Output of a DFT surrogate for real and hypothetical materials.

Calculations on the (10-12) surface plane of K6Sn5Bi4O14 (space group P31c, trigonal) (from the bulk band edges) with ML-HSE06 yield an ionization energy of 4.12 eV.

Calculations on the (110) surface plane of Pr4Al3BiO12 (space group Pm-3m, cubic) with ML-BEEF-vdW, on RPBE's structures yield an adsorption energy of CO by BEEF-vdW of -0.61 eV.

Calculations on the (100) surface plane of TbGeO3F (space group C2/m, monoclinic) with ML-r2SCAN (remark: 4f levels left out) yield an ionization energy of 7.67 eV.

With ML-r2SCAN+rVV10 with HSE06 band edges, we obtain for R-3m Sb2Te3(0001) on R-3 Zn2SiO4(12-3-1), fit 2 a valence offset (film less substrate) of 2.60 eV.

With ML-r2SCAN+rVV10, we obtain for the (110) surface plane of ordered K0.75Na0.25AcSe0.5S1.5 (space group I-4, tetragonal) an ionization energy of 4.73 eV.

With ML-r2SCAN+rVV10 with HSE06 band edges, we obtain for the LiI(100) [Fm-3m]/LaAlO3(01-12) [R-3c] heterojunction a valence offset (film less substrate) of 0.74 eV.

With ML-r2SCAN, we obtain for amorphous Ta61Y39 oxynitride with 43% N (remark: a learned potential made the glass) a static dielectric constant of 23.2.

Calculations on magnesium dititanate (space group C2/m, monoclinic) with ML-HSE06 yield an estimated band gap of 4.04 eV.

With ML-r2SCAN+U, we obtain for Ni2MnPtO8 (space group P2/m, monoclinic) a plasma frequency of 1.85 eV.

Calculations on PtS2(0001) [P-3m1] on top of ZrO2(111) [Fm-3m] with ML-r2SCAN+rVV10 (remark: this method failed a lab check) yield a work of separation of 0.41 J/m².

With an ML model of a dielectric-dependent hybrid+SOC, we obtain for the NaTaO3/BiScO3 heterojunction (substrate: CaSnO3(001)) (remark: this method failed a lab check) a hole barrier from the first layer into the second of -1.06 eV.

Calculations on Sr vacancy (Va_Sr) diffusion in Sr3In2O6 (space group I4/mmm, tetragonal) (ion charge: 2, path: the easiest) with ML-r2SCAN on a learned potential's paths yield a migration barrier of 0.89 eV.